* Au5CuGaTlS9 [P-1, #2]: ML-r2SCAN high-frequency dielectric constant 10.0
* Ti5Si4(010) surface [Pnma, #62]: ML-PBEsol work function φ 5.08 eV
* CoMnS2O6(11-1) surface [C2/c, #15]: ML-r2SCAN H adsorption energy (r2SCAN) 0.55 eV
* HfY2Tl2Se6 [C2/m, #12]: ML-r2SCAN+rVV10 effective mass of holes 0.37 m_0
* P-doped Pd at 750 K: ML-r2SCAN GB segregation free energy -1.26 eV
* CaIn2S4 homobilayer (parent space group 160): ML-r2SCAN+rVV10 (remark: this method failed a lab check) separation work 0.327 J/m2
* CoGaMnNaRbSe4 [I-4, #82]: ML-r2SCAN formation energy from the elements -0.93 eV atom⁻¹
* CuMgN [Pnma, #62], interstitial Mg diffusion, ion charge: 1, path: the easiest: ML-HSE06 on a learned potential's paths E_mig 0.65 eV